Estimates for ideal, clean interfaces

{"formula": "I-42d CuGaTe2(110)/R-3m KDyS2(10-14)", "xc": "ML-r2SCAN+rVV10", "ideal work of separation (W_sep) [J m-2]": 0.44}
{"formula": "Fm-3m Th(110)/P6_3/mmc Tc(0001)", "xc": "ML-r2SCAN+rVV10", "ideal work of separation (W_sep) [J m-2]": 3.69}
{"formula": "Fm-3m PtIn2(110)/R-3c LaAlO3(10-14)", "xc": "ML-r2SCAN+rVV10", "remark": "this method failed a lab check: work of separation", "ideal work of separation (W_sep) [J m-2]": 0.91}
{"formula": "La(111) on LaGaO3(010) (orthorhombic perovskite structure)", "xc": "ML-r2SCAN+rVV10", "remark": "this method failed a lab check: a work of adhesion's change between two substrates", "separation work [J m-2]": 3.44}
{"formula": "Fm-3m TbTe(100)/F-43m ZnTe(100)", "xc": "ML-r2SCAN+rVV10", "remark": "this method failed a lab check: work of separation", "ideal work of separation (W_sep) [J m-2]": 0.93}
{"formula": "P6_3/mmc Tl(0001)/Cmcm TiSi2(010)", "xc": "ML-r2SCAN+rVV10", "ideal work of separation (W_sep) [J m-2]": 1.65}
{"formula": "C2/m Nb6C5(110)/Fm-3m Au(110)", "xc": "ML-r2SCAN+rVV10", "ideal work of separation (W_sep) [J m-2]": 3.05}
{"formula": "Im-3m W(111)/P6_3/mmc BN(0001)", "xc": "ML-r2SCAN+rVV10", "remark": "this method failed a lab check: work of separation", "ideal work of separation (W_sep) [J m-2]": 0.59}